crystal & method & remark & work of separation [J/m²] \\
\hline
P-3m1 La2O3(0001) on R-3m KLaTe2(0001), fit 3 & ML-r2SCAN+rVV10 & this method failed a lab check & 0.27 \\